# ML estimates for materials that may not exist

amorphous Si28Te64Se8 was studied in ML-r2SCAN with HSE06's shift (remark: a learned potential made the glass; this method failed a lab check), where its estimated Tauc-plot optical bandgap equals 1.1 eV. amorphous La–Sb–Te–Se (37 at.% La, 32 at.% Sb, 19 at.% Te and 12 at.% Se) was studied in ML-r2SCAN+rVV10 (remark: a learned potential made the glass), where its dens. equals 6.1 g cm⁻³. Within ML-HSE, the V_{Al} defect in ZnAl₂GeSb₄ (I4̄2m) (remark: further charges may be stable) is found to have a transition level ε(0/-1) measured from the VBM of 0.2 eV. Within ML-r²SCAN, the (100) surface of Sn8C3O2 (C2/m) is found to have a specific surface energy of 0.2 J/m2.